Estimates for ideal, clean interfaces

ML-estimated r2SCAN+rVV10 gives TiW(100) (Fd-3m) [bcc (100)] deposited on HoRh(100) (Pm-3m) a work of separation of 4.64 J/m².
ML-estimated r2SCAN+rVV10 gives O-terminated PtCoO2(0001) with a Mg(0001) overlayer (remark: this method has passed no lab check, and failed one on pairs that react) a work of separation of 4.54 J/m².
ML-estimated r2SCAN+rVV10 predicts that I4/mmm Pt2Si(100) on P63/mmc AgCoO2(10-10) (remark: this method failed a lab check: work of separation) has a work of separation of 1.96 J/m².
ML-estimated r2SCAN+rVV10 predicts that SrGa4(103) (I4/mmm) deposited on CdS(10-10) (P63mc) (remark: this method failed a lab check: work of separation) has a work of separation of 0.88 J/m².